Within ML-r²SCAN+rVV10, R-3c Zr3O(0001) on Pnna SnWO4(010) (remark: this method failed a lab check) is found to have an interface separation energy of 2.41 J/m^2.
Within ML-r²SCAN+rVV10, P63mc gallium nitride (10-10)/Pm-3m VIr3 (100), coincidence cell 3 (remark: this method failed a lab check) is found to have an interface separation energy of 3.61 J/m^2.
Within ML-r²SCAN+rVV10, P63/mmc thulium (0001)/R-3m strontium nitride bromide (0001) (remark: this method failed a lab check) is found to have an interface separation energy of 0.84 J/m^2.
Pnma Ca2Si(001) on C2/m Zn2V2O7(021), fit 3 was studied in ML-r²SCAN+rVV10 (remark: this method failed a lab check), where its interface separation energy equals 2.03 J/m^2.
Within ML-r²SCAN+rVV10, F-43m NiMnSb(100) on Fm-3m Rh(111) (remark: this method failed a lab check) is found to have an interface separation energy of 3.88 J/m^2.
P6/mmm YCu5 (0001)/P63/mmc silver aluminate (11-20) was studied in ML-r²SCAN+rVV10 (remark: this method failed a lab check), where its interface separation energy equals 2.33 J/m^2.
Within ML-r²SCAN+rVV10, Pnma Cr3C (010)/P4/nmm BaZrN2 (001) (remark: this method failed a lab check) is found to have an interface separation energy of 2.17 J/m^2.
Within ML-r²SCAN+rVV10, R-3c iridium trifluoride (01-12)/Fm-3m barium sulfide (100) (remark: this method failed a lab check) is found to have an interface separation energy of 1.36 J/m^2.
Fm-3m potassium bromide (100)/Imma zinc orthostannate (001) [spinel (100)] was studied in ML-r²SCAN+rVV10 (remark: this method failed a lab check), where its interface separation energy equals 0.66 J/m^2.
Within ML-r²SCAN+rVV10, P63/mmc Ti2AlN (0001)/Cmcm yttrium borate (100) (remark: this method failed a lab check) is found to have an interface separation energy of 1.84 J/m^2.
Within ML-r²SCAN+rVV10, Fm-3m Ag(110) on Immm KC(112), fit 4 (remark: this method failed a lab check) is found to have an interface separation energy of 0.69 J/m^2.
Within ML-r²SCAN+rVV10, Pm-3m barium zirconate (110)/Cmcm thallium iodide (010) (remark: this method failed a lab check) is found to have an interface separation energy of 0.54 J/m^2.
Pm-3m ScPt (110)/Fd-3m zinc thioaluminate (110) was studied in ML-r²SCAN+rVV10 (remark: this method failed a lab check), where its interface separation energy equals 1.43 J/m^2.
Within ML-r²SCAN+rVV10, R3m barium titanate (11-20)/P42/mnm tin dioxide (110), coincidence cell 3 (remark: this method failed a lab check) is found to have an interface separation energy of 1.56 J/m^2.
Fm-3m Co2MnGa (100)/P-43m copper niobium sulfide (110) was studied in ML-r²SCAN+rVV10 (remark: this method failed a lab check), where its interface separation energy equals 2.04 J/m^2.
Fm-3m CoSi2(111) on R3m InSe(0001) was studied in ML-r²SCAN+rVV10 (remark: this method failed a lab check), where its interface separation energy equals 0.31 J/m^2.
Fd-3m magnesium aluminate (100)/F-43m silver iodide (111)B was studied in ML-r²SCAN+rVV10 (remark: this method failed a lab check), where its interface separation energy equals 0.77 J/m^2.
C2/m tantalum diantimonide (10-1)/P-6m2 tungsten mononitride (0001) was studied in ML-r²SCAN+rVV10 (remark: this method failed a lab check), where its interface separation energy equals 2.78 J/m^2.
F-43m InSb(110) on Fm-3m CrN(100) was studied in ML-r²SCAN+rVV10 (remark: this method failed a lab check), where its interface separation energy equals 0.73 J/m^2.
P21 Te2O5(100) on Pm-3m PbTiO3(100) was studied in ML-r²SCAN+rVV10 (remark: this method failed a lab check), where its interface separation energy equals 1.00 J/m^2.
Pnma SrCaSi (100)/Fd-3m lanthanum hafnate (110) was studied in ML-r²SCAN+rVV10 (remark: this method failed a lab check), where its interface separation energy equals 0.96 J/m^2.
Within ML-r²SCAN+rVV10, Fm-3m ThN(100) on Fm-3m AgBr(111) (remark: this method failed a lab check) is found to have an interface separation energy of 1.84 J/m^2.
R3m Ga3PO7 (11-20)/Pm-3m TmMg (111) was studied in ML-r²SCAN+rVV10 (remark: this method failed a lab check), where its interface separation energy equals 4.09 J/m^2.
Pm-3m cesium chloride (110)/C2/c vanadium tetrasulfide (11-1) was studied in ML-r²SCAN+rVV10 (remark: this method failed a lab check), where its interface separation energy equals 0.23 J/m^2.
R3m BaTiO3(11-20) on P3221 SiO2(10-11), fit 2 was studied in ML-r²SCAN+rVV10 (remark: this method failed a lab check), where its interface separation energy equals 2.73 J/m^2.
Cmcm nickel monoboride (110)/Pm-3m Ca3PN (100) was studied in ML-r²SCAN+rVV10 (remark: this method failed a lab check), where its interface separation energy equals 2.21 J/m^2.
R32 Ni3Se2(01-12) on F-43m GaN(110) was studied in ML-r²SCAN+rVV10 (remark: this method failed a lab check), where its interface separation energy equals 1.15 J/m^2.
Within ML-r²SCAN+rVV10, F-43m copper(I) iodide (110)/C2/c vanadium tetrasulfide (11-1) (remark: this method failed a lab check) is found to have an interface separation energy of 0.21 J/m^2.
P-4m2 AlGaAs2 (112) [zincblende (110)]/Pbam red lead (100) was studied in ML-r²SCAN+rVV10 (remark: this method failed a lab check), where its interface separation energy equals 1.41 J/m^2.
Within ML-r²SCAN+rVV10, P4/nmm calcium hydride iodide (001)/I-43d Sc4C3 (100) (remark: this method failed a lab check) is found to have an interface separation energy of 0.41 J/m^2.
I4/mcm silver tetrafluoroaurate (112)/Fm-3m copper (100), coincidence cell 2 was studied in ML-r²SCAN+rVV10 (remark: this method failed a lab check), where its interface separation energy equals 1.99 J/m^2.
Within ML-r²SCAN+rVV10, Fm-3m palladium (100)/F-43m aluminum phosphide (111)A, coincidence cell 2 (remark: this method failed a lab check) is found to have an interface separation energy of 3.43 J/m^2.